This document contains no calculations or measurements, only machine-learned estimates of what each named method would give. Some random noise has been added.

The pair stabilization energy (energy saved by combining two neutral defects into a neutral complex) for the Ti interstitial immediately neighbouring O on the Ge sublattice in germanium, according to ML-HSE06, is about 3.0 eV.
Property: pair binding energy (neutral charge states, negative if unbound); system: the 1NN complex of Mg on the Ge sublattice with substitutional Ni on the Si site in SiGe (F-43m); ML-HSE06 value: 1.1 eV.
As for the Cr_Si substitutional defect directly beside interstitial Ru in Si, the binding energy (cost of moving the two defects far apart, all species neutral) with ML-HSE06 comes out at 2.02 eV.
Based on ML-HSE06, the binding energy (neutral pair relative to its separate neutral parts, positive if bound) for SiGe (F-43m) with one Nb atom in an interstitial position sitting right next to Na on the Ge sublattice is estimated at 2.42 eV.
The table lists the ML-HSE06 binding energy (neutral pair relative to its separate neutral parts, positive if bound) for an interstitial Ta atom next to Cr on the Ge sublattice in SiGe, ordered as zinc blende (the real alloy is random) as 2.41 eV.
The entry for a substitutional Hf atom and the As-on-Si substitution side by side in silicon records the ML-HSE06 pair binding energy (neutral charge states, negative if unbound) as 0.9 eV.
At the ML-HSE06 level, the neutral-state binding energy for a pair of adjacent defects in Si (Fd-3m) comprising Sc at an interstitial site and one Co atom in an interstitial position is 1.38 eV.
ML-HSE06 predicts the neutral binding energy (referenced to the two isolated neutral defects, positive if pairing is favoured) for the Re-on-Ge substitution and substitutional Sn on the Ge site side by side in SiGe to be about 0.2 eV.
For a vacancy decorated with four Al on adjacent substitutional sites in silicon after capturing an extra Zr atom between lattice sites (remark: all defects neutral), we find the ML-HSE06 interstitial-to-cluster binding energy to be 1.4 eV.
If ML-HSE06 is used for interstitial Fe added to a vacancy decorated with two Sn on adjacent substitutional sites in Si (Fd-3m), the resulting incremental binding energy (separate cluster and interstitial minus the combined complex, all neutral) is 2.45 eV.
In this work, the defect-pair binding energy for the Sc_i defect directly beside Re substituting for Si in SiGe (F-43m) (remark: all defects neutral) at the ML-HSE06 level is 2.2 eV.
